Machine-learning estimates, not calculations

{"compound": "Ta₂Ni(110) [I4/mcm]/Mo₅Ge₃(110) [I4/mcm] stack", "method": "ML-predicted r²SCAN+rVV10", "work of separation per unit area [J m-2]": 4.84}
{"compound": "rhodium silicide (100) [P2₁3]/nickel disilicide (111) [Fm-3m] stack", "method": "ML-predicted r²SCAN+rVV10", "work of separation per unit area [J m-2]": 2.35}
{"compound": "P42/mnm MgH2(100) on P-4m2 HgCdTe2(001) [zincblende (100)]", "method": "ML-predicted r²SCAN+rVV10", "work of separation per unit area [J m-2]": 0.36}
{"compound": "yttrium hexaboride (110) [Pm-3m]/IrGe₄(10-11) [P3₁21] stack", "method": "ML-predicted r²SCAN+rVV10", "work of separation per unit area [J m-2]": 1.73}